Estimated by a model fitted to DFT

Formula	Symmetry	System	Method	Remark	Result
BN (boron nitride)	F4̄3m	silicon–sodium complex (Si_{B}–Naᵢ)	estimated HSE06	-	pairing energy (> 0 is attractive) for Si_{B} (q = -1) + Naᵢ (q = 0) ⇌ (Si_{B}-Naᵢ) (q = -1) 2.27 eV
anatase TiO2	I41/amd	S on O's site next to a vacancy of O	estimated HSE06	shallow levels aren't counted	E(4+/6+) - E_VBM 1.86 eV
θ-aluminum(III) oxide	C2/m	sulfur–lithium complex (S_{O}–Liᵢ)	surrogate HSE06	-	pairing energy (> 0 is attractive) for S_{O} (q = +2) + Liᵢ (q = +1) ⇌ (S_{O}-Liᵢ) (q = +3) -0.86 eV
wurtzite aluminium nitride	-	scandium hopping between interstitial positions, q = +1	surrogate HSE06	-	migration barrier 1.78 eV